Neural-network predictions for known or invented materials (not simulated directly):

A neutral Se vacancy in Al2Cr4Se9 (P-3c1) (Se-rich) was studied in ML-r2SCAN, where its E_f equals 2.6 eV. Within ML-r2SCAN, CuRh₂Zr₃ (#123) is found to have a formation enthalpy of -0.6 eV/atom.